The numbers that follow are not calculations or measurements: all are machine-learned estimates of what the specified method would give. Some random noise has been added.

The relaxed separation work for a film of TiN(001) on B-type pentoxide-type Nb2O5(111) with 1.3e15 B atoms per square centimetre at the interface (remark: not checked against measurements), according to ML-r2SCAN, is 0.9 J/m2.
Q: What is the ML-r2SCAN+rVV10 relaxed work of separation for K(110) in contact with C-ended ζ-Fe2N-type W2C(110) across an interface containing 10.0 atoms/nm² of H (remark: this method has passed no lab check, and failed one on pairs that react)? A: 1.7 J/m2.
As for the RuAl(110)/Mg-ended KMgF3(001) (cubic perovskite structure) boundary decorated with 5.3e14 Cl atoms per square centimetre (remark: this method failed a lab check: a work of adhesion's change between two substrates), the work of separation with ML-r2SCAN+rVV10 comes out at 0.34 J/m2.
Here the relaxed film-substrate work of separation for an interface holding 6.1 B atoms per square nanometre between RuAl(110) and β-gallia-type Al2O3(100) (remark: this method failed a lab check: a work of adhesion's change between two substrates) is given by ML-r2SCAN+rVV10 as 0.6 J/m².
Next is an overlayer of Rh(111) on PdCoO2(01-12) (delafossite structure) with 4.4 atoms of O per square nanometre at the buried interface (remark: this method has passed no lab check, and failed one on pairs that react), where ML-r2SCAN+rVV10 puts the relaxed work of adhesion at 1.4 J/m².
Using ML-r2SCAN, we find that the relaxed separation work (lower of the values for leaving the impurity on the film or on the substrate) for Bi(0001) deposited over H at a dose of 4.5e14 cm^-2 on rhombohedral oxyfluoride-type YOF(0001) (remark: not checked against measurements) is 0.0 J/m2.
The work of adhesion (energy per area to part the interface into relaxed surfaces, leaving the impurity where the energy is lower) for Mo(110) on thortveitite-type Y2Si2O7(110) with a sheet density of 1.0e15 P atoms per cm² trapped beneath the film (remark: not checked against measurements), according to ML-r2SCAN, is 0.4 J/m².
For reference, the ML-r2SCAN+rVV10 impurity-modified work of separation for an interface holding C at 13.0 atoms per nm² between Pt(001) and orthorhombic perovskite-type NaTaO3(120) (remark: this method failed a lab check: a work of adhesion's change between two substrates) is about 0.7 J/m2.
Question: For rhenium diboride-type ReB2(11-20) covered first with O at 5.3 atoms per nm² and then with Ag(111) (remark: not checked against measurements), what is the work of adhesion (energy per area to part the interface into relaxed surfaces, leaving the impurity where the energy is lower) in ML-r2SCAN? Answer: 1.2 J/m2.
